Approximate values from a learned model for possibly hypothetical materials (not first-principles results)

HgCuTeS (R3m) / ML-r²SCAN+rVV10 / estimated bandgap: 0.00 eV
Cu2Si2S5 (Cmc21) / ML-r²SCAN+rVV10 / rigidity modulus: 28.3 GPa
silver(II) fluoride (Immm) / ML-HSE06+D3 / estimated bandgap: 2.55 eV
CaSi–ZnO(0001) interface / ML-r2SCAN / interfacial energy γ: -3.49 J/m^2
PtCo3Hf2 (Cmmm) / ML-r2SCAN / estimated bandgap: 0.00 eV
BiSiBO5 (P31) / ML-r2SCAN / electronic contribution to the dielectric constant from r2SCAN: 3.81
Fe3Mo on top of HfO2 / ML-r2SCAN (remark: a learned potential made the glass) / unrelaxed work of separation: 2.52 J/m^2
AlGa3O6 (P-1), nitrogen substitutional on oxygen (NO) / ML-HSE06 (remark: further charges may be stable) / transition level ε(+1/0) measured from the VBM: 1.17 eV